# Predictions of a model fitted to DFT for known or invented materials

| Compound | Method | Predicted VBM–CBM gap [eV] |
|---|---|---|
| double perovskite Ba$_{2}$ZnUO$_{6}$ | ML-HSE06 | 3.75 |